Estimates from a network trained on simulations for real and hypothetical materials:

When NaSb2Te4 [R-3m] is calculated with ML-r2SCAN+rVV10, the reflectance (dip in reflectance) is 46.6 %.

When Ag2Bi2LaSr [P-3m1] is calculated with ML-r²SCAN, the interband ε2 (3 eV) is 12.5.

When the (001) surface of As2S3 [P2_12_12] (from the bulk band edges) is calculated with ML-HSE, the electron affinity is 3.54 eV.

When CrKS4Se [Pm] is calculated with ML-r2SCAN shifted to the HSE06 gap, the predicted onset above band gap is 0.179 eV.

When Sb2CdTe3O8Cl2 [P2/c] is calculated with ML-r2SCAN+rVV10, the density is 5.36 g/cm³.

We ran ML-r²SCAN on Pt5Ti [Cmmm] and found that its cohesive energy with spin-orbit coupling is 5.71 eV/atom.

When Ge3Se13Ta2Zr [C2/m] is calculated with ML-r2SCAN+rVV10, the resistivity times mean free path is 113 ×10⁻¹⁶ Ω m².

When Al15Ag19Ge2Se24S12 [Cc] is calculated with ML-r2SCAN+rVV10 and r2SCAN, the largest thickness coupling k2 is 1.24 %.

We ran ML-r²SCAN on InKNpO6Rb [Fm-3m] and found that its strongest infrared line's intensity is 4431 km/mol.

We ran ML-r2SCAN+rVV10 on CrHo7I12 [R-3] and found that its electron density of states mass is 3.6 m_e.

When amorphous Si28Ge7Ba65 is calculated with ML-r2SCAN+rVV10 (remark: a learned potential made the glass), the mean bond length is 3.390 Å.

We ran ML-r2SCAN with HSE06 band edges on a Eu_Cd center in BeCdP4Si2 [I-4] (in the growth regime where the defect forms most readily) (remark: further charges may be stable) and found that its formation energy with Fermi level at valence band top (charge 0) is 1.99 eV.